Surrogate-model predictions for known or invented materials (not calculations):

ML-DFT (r2SCAN) gives SrCuGaSi₂ (I4̄m2) a ρ_0 × λ of 29.3 ×10⁻¹⁶ Ω m².
ML-DFT (r2SCAN) predicts that Be₂Zn₂As₃ (C2/m) has an energy offset between the first and second valence bands of 0.144 eV.